Calculated results with some random noise added

approximate r2SCAN run on fcc Rh (Fm-3m), V_Rh-mediated Ag_Rh diffusion finished: Em (3D) = 2.54 eV
approximate HSE06 run on zinc-blende ZnSe (F-43m), Ag_i migration, 1+ charge state finished: Em (3D) = 0.29 eV